Output of a DFT surrogate for real and hypothetical materials (not calculations)

crystal & space group & method & plasma frequency [eV] \\
\hline
Zn$_7$IrLa$_2$ & P$\bar{4}$m2 & ML-DFT (r2SCAN) & 4.17 \\
SrNiIrGaGe & P4/nmm & ML-DFT (r2SCAN) & 4.11 \\
Ga$_2$InZr$_4$Hf$_4$SbN$_4$ & Cmm2 & ML-DFT (r2SCAN) & 3.14 \\
OsLu$_2$Ba$_3$O$_9$ & Cm & ML-DFT (r2SCAN) & 0.77 \\